Surrogate-model predictions

[surrogate HSE06] monoclinic HfO2, F-on-O substitution adjacent to a single Cr interstitial (remark: shallow levels aren't counted): ε(+2/+1) above the valence band maximum = 3.45 eV
[estimated HSE06] 4H-SiC in P63mc, As on C's site next to interstitial Si (remark: shallow levels aren't counted): thermodynamic charge transition level (+1/0) from the valence band = 2.44 eV
[ML-estimated HSE06] wurtzite AlN, Al substituting for N next to B replacing an Al atom (remark: shallow levels aren't counted): transition level above valence band (+1/0) = 3.23 eV